Output of a DFT surrogate for known or invented materials (not calculations)

With ML-r2SCAN+rVV10 with HSE06 band edges, we obtain for a Sr-on-Ag substitution in Ag2CdGeTe2Se2 (C2) (in the growth that favours it most) (remark: further charges may be stable) a charge-state +1 formation energy (E_F at the VB maximum) of 1.05 eV.
With ML-r²SCAN, we obtain for Ba2SiPt2S (P2_1/c) an absorptive part of the interband relative permittivity at 2 eV of 8.7.
Calculations on TlCaP3O9 (P-6c2) with ML-r2SCAN+U yield a pressure coefficient of the band gap dE_g/dP of 4 meV/GPa.
Calculations on CdSiAg2Se3S (I-42m) with ML-r2SCAN+rVV10 and r2SCAN yield a maximum longitudinal piezoelectric strain coefficient of 8.1 pC/N.
Calculations on Ti3AsLa5 (P-62m) with ML-r²SCAN yield a net spin moment of 0.001 μ_B/atom.
With ML-r²SCAN, we obtain for Zr6Mn2Ga3Pt (Imm2) an absorptive part of the interband relative permittivity at 1.5 eV of 27.7.
Calculations on LaPdCSi (P21/m) with ML-r²SCAN yield a lowest plasma frequency ω_p of 2.99 eV.
Calculations on Mg12TaV (I4mm) with ML-r²SCAN yield a lowest plasmon excitation energy of 12.1 eV.